Neural-network predictions for real and hypothetical materials (not first-principles results).

- zinc telluride (110)/Cs2HgO2(001) junction, fit 2: ML-r²SCAN+rVV10 (remark: this method failed a lab check) ideal work of separation (W_sep) 0.16 J/m²
- copper disulfide (110)/ZnPtF6(01-12) junction: ML-r²SCAN+rVV10 (remark: this method failed a lab check) ideal work of separation (W_sep) 0.37 J/m²
- (100) Al6Sc4MgO16 surface in C2, no. 5, from the bulk band edges: ML-r2SCAN meta-GGA IP 6.83 eV
- non-crystalline WTaB (atomic ratio W:Ta:B = 50:3:47): ML-r2SCAN meta-GGA (remark: a learned potential made the glass; the modulus is about 15% above a fully relaxed glass's) Young modulus 308 GPa
- non-crystalline Zr–Ta–Pb–O (21 at.% Zr, 7.5 at.% Ta, 5.4 at.% Pb and 66.1 at.% O): ML-r²SCAN+rVV10 (remark: a learned potential made the glass) density 6.61 g/cm^3
- PbGeB2O6 in R-3, no. 148: ML-r2SCAN meta-GGA optical dielectric constant 3.71
- PbSrF4 in P4/mmm, no. 123: ML-HSE06 hybrid DFT estimated E_gap 5.61 eV
- non-crystalline Zn–Al–O (25.7 at.% Zn, 19.4 at.% Al and 54.9 at.% O): ML-r2SCAN meta-GGA (remark: a learned potential made the glass) static relative permittivity 10.3
- niobium(110)–1L hafnium disulfide interface: ML-r²SCAN+rVV10 unrelaxed W_sep 2.47 J/m²
- SnGaCuCo2Mo2NbGe in P3m1, no. 156: ML-r2SCAN meta-GGA incompressibility 184 GPa
- DyAlO4 in P2/c, no. 13, T/K = 300: ML-r2SCAN meta-GGA κ_L (isotopically pure) 10.5 W m-1 K-1
- Cu3InIr2Ca2 in Cm, no. 8: ML-r2SCAN meta-GGA unscreened plasma frequency 3.66 eV